Neural-network predictions for possibly hypothetical materials (not first-principles results)

Fe$_{2}$Hf$_{2}$C$_{3}$ in C2/m
functional: ML-r2SCAN
elastic constant (C44): 132.0 GPa

MgAl2S2Se2 in C2
functional: ML-r²SCAN+rVV10
elastic constant (C44): 32.3 GPa

AlCdYCa in F-43m
functional: ML-r2SCAN
elastic constant (C44): 47.3 GPa

Pd$_{9}$Ni$_{2}$Ga$_{9}$Sc$_{4}$ in P4/mmm
functional: ML-r2SCAN
elastic constant (C44): 53.7 GPa

Lu11In6Ge4 in I4/mmm
functional: ML-r2SCAN
elastic constant (C44): 48.2 GPa

CuK$_{2}$As$_{2}$O$_{7}$ in C2/c
functional: ML-r2SCAN
elastic constant (C44): 18.3 GPa

SnSc$_{8}$P$_{4}$S$_{3}$ in I-4c2
functional: ML-r2SCAN
elastic constant (C44): 58.2 GPa

Ni$_{3}$HfSn$_{2}$ in P-3m1
functional: ML-r2SCAN
elastic constant (C44): 40.0 GPa

CuCa5Ni2O8 in P4/mmm
functional: ML-r²SCAN+U
elastic constant (C44): 70.0 GPa

Ti₂Cu₂CoRhSi₂ in P4̄m2
functional: ML-r2SCAN
elastic constant (C44): 107.1 GPa

Co4Sb3Bi5 in R3
functional: ML-r2SCAN
elastic constant (C44): 48.4 GPa

IrNiAg in Imma
functional: ML-r2SCAN
elastic constant (C44): 89.0 GPa